Surrogate-model predictions

compound; symmetry; system; method; remark; result
4H-silicon carbide; -; interstitial arsenic (Asᵢ) diffusion, charge state -1; surrogate r2SCAN; -; migration barrier 1.89 eV
carbon (C); #227; magnesium substitutional paired with an oxygen interstitial defect (Mg_C–Oᵢ); ML-predicted HSE06; -; E_bind for (Mg_C-Oᵢ)× formed from Mg_C× + Oᵢ× (energy released on pairing) 4 eV
hafnia (HfO₂); #29; silver-on-hafnium substitution paired with a missing hafnium atom (AgHf–VHf); estimated HSE06; shallow levels aren't counted; (-5/-6) level relative to the valence band maximum 2.51 eV
HfSiO4; I41/amd; Hf on O's site next to interstitial Cu; ML-predicted HSE06; -; E_bind for (Hf_O-Cuᵢ)••• formed from Hf_O•• + Cuᵢ• (energy released on pairing) 0.6 eV